Predictions of a model fitted to DFT for known or invented materials

[ML-r2SCAN] GaGeB glass (atomic ratio Ga:Ge:B = 83:4:13) (remark: a learned potential made the glass; the modulus is about 15% above a fully relaxed glass's): modulus of elasticity in tension = 74 GPa
[ML-r2SCAN] amorphous Hf28.4Nb4.2O67.4 (remark: a learned potential made the glass): static relative permittivity εr = 19.9
[ML-r2SCAN+rVV10] amorphous Si26.7Hf4.4Y2.7O66.2 (remark: a learned potential made the glass): mass density (ρ) = 3.22 g/cc
[ML-r2SCAN] SrAu10Al2 [Fmmm]: resistivity ρ at 300 K = 21.2 μΩ cm
[ML-r2SCAN] Ta4CoGe [#124]: free-carrier plasma frequency = 2.48 eV
[ML-r2SCAN+rVV10] In2ZnTe2 [#72]: formation energy per atom = -0.27 eV atom⁻¹
[ML-PBEsol] Mn2Al5 [P4/mbm]: resistivity ρ at 300 K = 52 μΩ cm
[ML-HSE06] ZnSnF6 [R-3]: estimated energy band gap = 6.33 eV
[ML-r2SCAN] Na3BiO3 [#198]: electronic dielectric constant = 3.34
[ML-r2SCAN] Mn2Rh21Ge6 [#225]: average linear thermal expansion coefficient at room temperature = 10.1 ppm/K
[ML-r2SCAN+rVV10] K(110) on MoN(10−10) (δ-MoN structure) (remark: this method failed a lab check): interface separation energy = 1.05 J/m2
[ML-r2SCAN] amorphous Sr66Si34 oxynitride with 38% N (remark: a learned potential made the glass): per-atom formation energy = -2.28 eV atom⁻¹